Machine-learning estimates, not calculations

A titanium–tellurium defect pair (TiHf–TeO) in monoclinic hafnium oxide (No. 14) was studied in ML-estimated hybrid DFT (HSE06), where its E<sub>bind</sub> for neutral pair from neutral constituents (positive means attraction) equals 1.09 eV.
Within estimated hybrid DFT (HSE06), a nitrogen–germanium defect pair (NO–GeZn) in zinc oxide is found to have an E<sub>bind</sub> for Ge<sub>Zn</sub><sup>••</sup> + N<sub>O</sub>′ -> (Ge<sub>Zn</sub>–N<sub>O</sub>)<sup>•</sup> (positive means attraction) of 1.9 eV.